Surrogate-model predictions

## baddeleyite-type hafnium dioxide, nearest-neighbor Feᵢ–Fe(Hf) pair
estimated DFT-HSE06 results
remark: shallow levels aren't counted
transition level ε(−1/−2) measured from the VBM: 4.35 eV